| Crystal | Method | Remark | n-type barrier height [eV] |
|---|---|---|---|
| ZrCu₅/CdZnTe₂ (110) Schottky junction | ML-r2SCAN with HSE06 band edges | this method failed a lab check | 0.45 |
| TiAl₃/CdTe (110) Schottky junction | ML-r2SCAN with HSE06 band edges | this method failed a lab check | 0.04 |